Calculated results with some random noise added

monoclinic HfO2, Si on the Hf sublattice paired with Sc at a site normally held by Hf at nearest-neighbour distance by approximate HSE06 -> transition level above valence band (-1/-2) 4.85 eV
4H-SiC, complex of Mg in place of one Si atom and Si at a C site by approximate HSE06 -> position of the +3/0 level above the VBM 0.79 eV